Surrogate-model predictions

We ran surrogate r2SCAN+rVV10 on Co2FeAl(110) [Fm-3m]/CaZrO3(010) [Pnma] (remark: this method failed a lab check: work of separation) and found that its ideal work of separation is 1.3 J/m^2. When Ti3AlC(100) [Pm-3m]/Ca3PN(100) [Pm-3m] is calculated with surrogate r2SCAN+rVV10 (remark: this method failed a lab check: work of separation), the ideal work of separation is 1.6 J/m^2. When P-31m Ta2N(0001) on Pm-3m YbIn(111) is calculated with surrogate r2SCAN+rVV10, the ideal work of separation is 3 J/m^2. We ran surrogate r2SCAN+rVV10 on Pm-3m Fe4N(111) on R-3m Cs2O(0001) (remark: this method failed a lab check: work of separation) and found that its ideal work of separation is 0.5 J/m^2. When the Sr-terminated SrSnO3(010)–Sn(100) interface is calculated with surrogate r2SCAN+rVV10 (remark: this method failed a lab check: a work of adhesion's change between two substrates), the ideal work of separation is 0.8 J/m^2. We ran surrogate r2SCAN+rVV10 on Ag(110) [Fm-3m]/LuRh2(100) [Fd-3m] and found that its ideal work of separation is 2.8 J/m^2. When CuInO2(01-12) [R-3m]/NaLuS2(0001) [R-3m] is calculated with surrogate r2SCAN+rVV10, the ideal work of separation is 0.5 J/m^2. We ran surrogate r2SCAN+rVV10 on the polar orthorhombic hafnia-type ZrO2(110)–Bi(0001) interface (remark: this method failed a lab check: a work of adhesion's change between two substrates) and found that its ideal work of separation is 0.5 J/m^2. We ran surrogate r2SCAN+rVV10 on SrMg2Bi2(10-11) [P-3m1]/CdSe(10-10) [P6_3mc] and found that its ideal work of separation is 0.5 J/m^2. When P63/mmc Ru(0001) on P-3m1 Ge2As2Te5(0001) is calculated with surrogate r2SCAN+rVV10 (remark: this method failed a lab check: work of separation), the ideal work of separation is 2 J/m^2. When Pnma YF3(101) on C2/c NdNbO4(22-1) is calculated with surrogate r2SCAN+rVV10, the ideal work of separation is 1.4 J/m^2. When ZnSb2O6(100) [P4_2/mnm]/ThOTe(001) [P4/nmm] is calculated with surrogate r2SCAN+rVV10, the ideal work of separation is 0.3 J/m^2. When Ta(100) [Im-3m]/Rh(100) [Fm-3m] is calculated with surrogate r2SCAN+rVV10, the ideal work of separation is 5.6 J/m^2. We ran surrogate r2SCAN+rVV10 on Nb(110) on YTaO4(010) (M′-fergusonite structure) (remark: this method failed a lab check: a work of adhesion's change between two substrates) and found that its ideal work of separation is 1.5 J/m^2. When Al(111) [Fm-3m]/Sr2Sn(100) [Pnma] is calculated with surrogate r2SCAN+rVV10 (remark: this method failed a lab check: work of separation), the ideal work of separation is 1.1 J/m^2. When TaRu(110) [P4/mmm]/Ta2C(0001) [P-3m1] is calculated with surrogate r2SCAN+rVV10, the ideal work of separation is 5.6 J/m^2. We ran surrogate r2SCAN+rVV10 on Co2Si(001) [Pnma]/NiSi(001) [Pnma] and found that its ideal work of separation is 4 J/m^2. When ScNi2(111) [Fd-3m]/Pt2Te3(0001) [R-3m] is calculated with surrogate r2SCAN+rVV10, the ideal work of separation is 2 J/m^2. We ran surrogate r2SCAN+rVV10 on CoPt(001) [P4/mmm]/PdTe(10-10) [P6_3/mmc] and found that its ideal work of separation is 2.4 J/m^2. We ran surrogate r2SCAN+rVV10 on Fe4N(110) [Pm-3m]/Ta5B6(010) [Cmmm] and found that its ideal work of separation is 5.4 J/m^2. When LaRh(010) [Cmcm]/Th(100) [Fm-3m] is calculated with surrogate r2SCAN+rVV10, the ideal work of separation is 2 J/m^2. We ran surrogate r2SCAN+rVV10 on Ni3C(10-14) [R-3c]/TaN(100) [Fm-3m] and found that its ideal work of separation is 3.4 J/m^2. We ran surrogate r2SCAN+rVV10 on VRh3(100) [Pm-3m]/MgIn2S4(100) [Fd-3m] (remark: this method failed a lab check: work of separation) and found that its ideal work of separation is 2.4 J/m^2. We ran surrogate r2SCAN+rVV10 on Co2AlSi2(01-11) [P-3m1]/Zn(0001) [P6_3/mmc] and found that its ideal work of separation is 1.9 J/m^2.